Machine-learning estimates, not calculations

At the ML-DFT-HSE06 level, Sc replacing In next to Cu replacing In (Sc_In–Cu_In) in bixbyite diindium trioxide (remark: shallow levels aren't counted) shows a (+1/0) defect level below the bottom of the conduction band of 1.97 eV.

At the ML-estimated DFT-HSE06 level, a Co interstitial next to Ta replacing Hf (Co_i–Ta_Hf) in baddeleyite-type hafnium(IV) oxide (remark: shallow levels aren't counted) shows a (+4/+3) defect level above the top of the valence band of 1.18 eV.

At the ML-estimated DFT-r2SCAN level, vacancy-assisted diffusion of substitutional S on F sites in calcium difluoride (CaF2) (Fm-3m, no. 225) (fluorite-type, -2 charge state) shows a migration barrier of 2.9 eV.

At the ML-predicted DFT-r2SCAN level, Pt hopping between interstitial positions in aluminium nitride (AlN) (+2 charge state) shows a migration barrier of 1.65 eV.

According to estimated DFT-HSE06, Zr hopping between interstitial positions in silicon(IV) oxide (SiO2) (P3221, no. 154) (α-quartz, +4 charge state) has a migration barrier of 1.1 eV.

At the ML-DFT-HSE06 level, Bi hopping between interstitial positions in germanium (Ge) (+2 charge state) shows a migration barrier of 1.37 eV.

According to surrogate DFT-HSE06, Ti replacing Al next to Sc replacing Al (Ti_Al–Sc_Al) in alpha-aluminum(III) oxide (R-3c, no. 167) (remark: shallow levels aren't counted) has a (+1/0) defect level above the top of the valence band of 4.07 eV.

At the ML-predicted DFT-HSE06 level, Zn replacing C next to Zn replacing C (Zn_C–Zn_C) in 4H-carborundum (remark: shallow levels aren't counted) shows a (-2/-3) defect level below the bottom of the conduction band of 0.63 eV.

According to surrogate DFT-HSE06, a vanadium interstitial next to substitutional Ga in elemental silicon (Si) (remark: shallow levels aren't counted) has a (+1/0) defect level above the top of the valence band of 0.88 eV.

At the ML-DFT-HSE06 level, a vanadium interstitial next to S replacing N in gallium mononitride (GaN) shows a binding energy Eb ((S_N-vanadium_i)[+1] formed from S_N[+1] + vanadium_i[0], positive if bound) of 0.13 eV.

At the ML-DFT-HSE06 level, Hf on Ga's site next to interstitial F in beta-Ga2O3 (C2/m) shows a binding energy Eb (neutral pair from neutral constituents, positive if bound) of 3.81 eV.

At the estimated DFT-r2SCAN level, vacancy-assisted diffusion of substitutional N on Te sites in cadmium(II) telluride (CdTe) (-1 charge state) shows a migration barrier of 1.91 eV.